Surrogate-model predictions

{"compound": "alpha-Al2O3", "space_group": "R-3c", "system": "hafnium in place of one aluminum atom paired with lithium in place of one aluminum atom", "method": "estimated HSE06", "stabilization energy of the pair in Hf_Al(0) + Li_Al(-2) → Hf_Al–Li_Al(-2) [eV]": 0.38}
{"compound": "4H-SiC", "system": "O_C-Sc_Si pair", "method": "ML-estimated HSE06", "reaction energy gain for O_C(0) + Sc_Si(-1) → O_C–Sc_Si(-1) [eV]": 1.57}
{"compound": "CuAu-type InGaAs2", "system": "Si-on-As substitution with Be substituting for Ga as its nearest neighbour, an ordered alloy", "method": "ML-HSE06", "reaction energy gain for Be_Ga(-1) + Si_As(-1) + h⁺ → Be_Ga–Si_As(-1) [eV]": -0.22}
{"compound": "Si-I", "system": "Si_i defect immediately neighbouring Ag at a site normally held by Si", "method": "ML-HSE06", "binding energy (positive if they attract) (Ag_Si(0) + Si_i(0) → Ag_Si–Si_i(0)) [eV]": 3.09}
{"compound": "monoclinic HfO2", "system": "complex of the Hf interstitial and the Y_Hf substitutional defect at nearest-neighbour separation", "method": "ML-predicted HSE06", "energy released by the reaction Y_Hf(-1) + Hf_i(+2) → Y_Hf–Hf_i(+1) [eV]": 0.79}
{"compound": "wurtzite GaN", "system": "P on N's site next to interstitial Mn", "method": "estimated HSE06", "binding energy (positive if they attract) (P_N(0) + Mn_i(+3) → P_N–Mn_i(+3)) [eV]": 0.46}
{"compound": "cubic Y2O3", "space_group": "Ia-3", "system": "C at a site normally held by O immediately neighbouring Ni occupying one Y site", "method": "ML-HSE06", "binding energy (positive if they attract) (C_O(-2) + Ni_Y(-3) → C_O–Ni_Y(-5)) [eV]": -0.95}
{"compound": "bulk hexagonal BN", "system": "complex of a Sn_B substitution and interstitial Mn", "method": "estimated HSE06", "binding energy for E_F pinned at mid-gap [eV]": 1.35}
{"compound": "diamond-cubic Ge", "space_group": "Fd-3m", "system": "Fe on Ge's site next to interstitial O", "method": "ML-predicted HSE06", "binding energy for all-neutral constituents [eV]": 0.42}
{"compound": "ZB GaAs", "system": "single Li interstitial and the Si-on-Ga substitution side by side", "method": "estimated HSE06", "binding energy (positive if they attract) (Si_Ga(+1) + Li_i(+1) + 2 e⁻ → Si_Ga–Li_i(0)) [eV]": -0.13}
{"compound": "zinc-blende GaP", "space_group": "F-43m", "system": "Cd at a site normally held by Ga next to In occupying one Ga site", "method": "surrogate HSE06", "binding energy (positive if they attract) (between neutral defects) [eV]": -0.01}
{"compound": "wurtzite BeO", "space_group": "P63mc", "system": "Br on O's site next to interstitial Cu", "method": "estimated HSE06", "neutral-state association energy [eV]": 3.04}
{"compound": "cubic BAs", "system": "complex of arsenic substituting for boron and a Li_i interstitial", "method": "surrogate HSE06", "binding energy at E_F = mid-gap [eV]": 0.07}
{"compound": "HfZrO4", "space_group": "Pc", "system": "Ge occupying one Zr site immediately neighbouring C substituting for O, an ordered alloy", "method": "ML-HSE06", "binding energy associated with C_O(+2) + Ge_Zr(0) → C_O–Ge_Zr(+2) [eV]": 2.36}
{"compound": "zincite (ZnO)", "system": "Hf on Zn's site next to interstitial Zn", "method": "ML-estimated HSE06", "charge-conserving binding energy for Hf_Zn(+2) + Zn_i(+2) → Hf_Zn–Zn_i(+4) [eV]": -1.75}
{"compound": "rhombohedral LaAlO3", "space_group": "R-3c", "system": "Ca substituting for La next to substitutional Hf on the Al sublattice", "method": "ML-HSE06", "binding energy (positive if they attract) (Ca_La(-1) + Hf_Al(+1) → Ca_La–Hf_Al(0)) [eV]": 0.27}
{"compound": "bixbyite In2O3", "space_group": "Ia-3", "system": "Be on In's site next to Mg on In's site", "method": "ML-HSE06", "charge-neutral pair binding energy [eV]": 0.93}
{"compound": "monoclinic ZrO2", "space_group": "P21/c", "system": "Cu_Zr-Si_Zr pair", "method": "estimated HSE06", "binding energy of the complex formed via Cu_Zr(0) + Si_Zr(0) → Cu_Zr–Si_Zr(0) [eV]": 1.01}
{"compound": "zinc-blende CdTe", "system": "interstitial Co atom next to Zn on the Cd sublattice", "method": "ML-predicted HSE06", "binding energy (positive if they attract) (Fermi level at mid-gap) [eV]": 0.11}
{"compound": "zinc-blende SiGe", "system": "Ga at a Si site next to a Li atom at an interstitial site, an ordered alloy", "method": "ML-HSE06", "Fermi-level-dependent binding energy at mid-gap [eV]": 0.43}
{"compound": "ZB InP", "system": "vanadium at an interstitial site neighboring a N-for-P substitution", "method": "ML-hybrid DFT (HSE06)", "binding energy (positive if they attract) (between neutral defects) [eV]": 0.53}
{"compound": "bulk 2H-WS2", "system": "first-neighbour pair formed by an extra Li atom between lattice sites and the Na interstitial", "method": "ML-estimated HSE06", "binding energy (positive if they attract) (between neutral defects) [eV]": -0.41}
{"compound": "α-quartz SiO2", "space_group": "P3221", "system": "Ba_Si-V_O complex", "method": "ML-HSE06", "binding energy (attraction positive) for Ba_Si(0) + v_O(+2) → Ba_Si–v_O(+2) [eV]": 4.62}
{"compound": "hafnon, HfSiO4", "system": "Al on the Hf sublattice directly beside a single C atom replacing O", "method": "ML-HSE06", "binding energy of the complex formed via Al_Hf(-1) + C_O(+2) → Al_Hf–C_O(+1) [eV]": 2.32}